Machine-learning estimates, not calculations

Formula; Space group; System; Theory; Remark; Result
monoclinic HfO2; P21/c; Te(O)–H(i) complex; estimated HSE; shallow levels aren't counted; trap level Et − Ev (+5/+3) 1.05 eV
alpha-quartz SiO2; P3221; Na(Si)–Vac(O) complex; ML-predicted HSE; -; pairing energy (Na(Si)[+1] + Vac(O)[+2] ⇌ (Na(Si)-Vac(O))[+3], positive = bound) 2.26 eV
4H-SiC; -; Al(Si)–F(C) complex; ML-estimated HSE; -; pairing energy (neutral defects, positive = bound) 4.09 eV
C; Fd-3m; Cr on C's site next to a vacancy of C; ML-estimated HSE; -; pairing energy (Cr(C)[0] + Vac(C)[-1] ⇌ (Cr(C)-Vac(C))[-1], positive = bound) 9 eV
B4 ZnO; -; Cu(Zn)–Hf(Zn) complex; ML-estimated HSE; -; pairing energy (Cu(Zn)[0] + Hf(Zn)[+2] ⇌ (Cu(Zn)-Hf(Zn))[+2], positive = bound) 0.14 eV
zinc-blende BN; -; C(B)–Li(B) complex; ML-estimated HSE; shallow levels aren't counted; trap depth Ec − Et (+1/0) 5.46 eV
alpha-GaN; -; As(N)–O(i) complex; estimated HSE; shallow levels aren't counted; trap level Et − Ev (+3/+2) 0.1 eV
cubic Y2O3; Ia-3; Mg(Y)–N(i) complex; estimated HSE; -; pairing energy (Mg(Y)[0] + N(i)[+2] ⇌ (Mg(Y)-N(i))[+2], positive = bound) 1.79 eV
diamond cubic Si; Fd-3m; Pt(Si)–Cl(i) complex; ML-estimated HSE; shallow levels aren't counted; trap level Et − Ev (0/-1) 0.93 eV
tetragonal SrTiO3; I4/mcm; Vac(Ti)–Fe(i) complex; ML-estimated HSE; shallow levels aren't counted; trap depth Ec − Et (-1/-2) 1.65 eV
monoclinic ZrO2; -; Be(Zr)–Ti(Zr) complex; surrogate HSE; -; pairing energy (Be(Zr)[+2] + Ti(Zr)[+1] ⇌ (Be(Zr)-Ti(Zr))[+3], positive = bound) 0.19 eV
bixbyite In2O3; Ia-3; Ba(In)–Ga(In) complex; ML-estimated HSE; -; pairing energy (Ba(In)[+1] + Ga(In)[0] ⇌ (Ba(In)-Ga(In))[+1], positive = bound) 0.72 eV
β-Si3N4; P63/m; Se(N)–Mn(i) complex; ML-HSE; shallow levels aren't counted; trap depth Ec − Et (-1/-2) 0.32 eV
zinc-blende InP; -; Cd(In)–Ni(i) complex; estimated HSE; -; pairing energy (neutral defects, positive = bound) 0.96 eV
rhombohedral LaAlO3; R-3c; Nb(Al)–Zr(La) complex; ML-HSE; -; pairing energy (Nb(Al)[0] + Zr(La)[0] + e⁻ ⇌ (Nb(Al)-Zr(La))[-1], positive = bound) 0.57 eV
cubic Sc2O3; Ia-3; As(O)–Fe(Sc) complex; ML-HSE; shallow levels aren't counted; trap level Et − Ev (0/-1) 2.95 eV